Approximate values: calculated results with some random noise added.

With the approximate HSE06 + spin-orbit coupling functional, the valence band offset ΔE$_v$ (positive if lower in Si$_{0.625}$Ge$_{0.375}$) for Ge0.96875Sn0.03125/Si0.625Ge0.375 on Ge(001) works out to about 0.5 eV.
If approximate DFT (r2SCAN) is used for migration of the oxygen interstitial in zinc blende BN (#216, q = 0), the resulting E$_m$ (3D) is about 1.6 eV.
We report the approximate r2SCAN+rVV10 with HSE06 band edges conduction band offset ΔE$_c$ (positive if lower in PbS) for the Ga$_4$GeO$_8$(001)/PbS(100) heterojunction as about -0.4 eV.
The approximate hybrid DFT (HSE06) max. E$_{TS}$ over solute jumps for diffusion of nitrogen-site oxygen via nitrogen vacancies in AlN (q = +2) (remark: The guest and the vacancy have formal charges of one sign, so they may repel, and be kept together only by the definition) is about 4.61 eV.
For Ru in the Mo matrix (T = 650 K), the strongest segregation energy expected from approximate DFT (r2SCAN) is about -1.46 eV.
Evaluating the segregation energy relative to bulk silicon for the Ge/Si(001) heterojunction with Sn on an interfacial Ge or Si site (1.69×10¹⁴ per cm²) with approximate hybrid DFT (HSE06) gives -0.09 eV.
The approximate DFT (r2SCAN) result for the segregation energy relative to bulk silicon of the Ge/Si(001) heterojunction with Sb on an interfacial Ge or Si site (0.84×10¹⁴ per cm²) is 0.06 eV.
The approximate DFT (r2SCAN) result for the impurity segregation energy (interface minus bulk Si$_{0.5}$Ge$_{0.5}$) of Bi substituting for Ge or Si at the interface between Si$_{0.5}$Ge$_{0.5}$ and the Ge(001) substrate (0.78×10¹⁴ per cm²) (remark: the alloy is an ordered stand-in) is -0.03 eV.
System: R-3 La4Ti3O12(01-12) on C2/m Ga2O3(100); functional: approximate r2SCAN+rVV10 with HSE06 band edges; conduction band offset ΔE$_c$ (positive if lower in Ga$_2$O$_3$): 0.9 eV.
With the approximate hybrid DFT (HSE06) functional, the (-/0) level relative to the valence band maximum for an interstitial hydrogen atom next to a germanium-on-aluminum substitution in α-Al$_2$O$_3$ works out to 5.54 eV.
